# A fitted model's guesses for possibly hypothetical materials (not calculations)

Task: estimate the ML-HSE06+SOC result for the In<sub>0.3125</sub>Ga<sub>0.6875</sub>N/Al<sub>0.875</sub>Ga<sub>0.125</sub>N heterojunction, pseudomorphic on GaN(0001) (remark: this method failed a lab check).
Answer: conduction-band edge of Al<sub>0.875</sub>Ga<sub>0.125</sub>N above that of In<sub>0.3125</sub>Ga<sub>0.6875</sub>N 1.72 eV

Q: What does ML-HSE06+SOC give for the In<sub>0.625</sub>Al<sub>0.1875</sub>Ga<sub>0.1875</sub>As/GaAs heterojunction, pseudomorphic on AlAs<sub>0.8125</sub>Sb<sub>0.1875</sub>(110) (remark: this method failed a lab check)?
A: The valence-band edge of In<sub>0.625</sub>Al<sub>0.1875</sub>Ga<sub>0.1875</sub>As above that of GaAs is 0.01 eV.